ML-DFT (r2SCAN) predicts that Li4Ho2Sc3BiS11 in Cmc21 has a static k value of 21.7.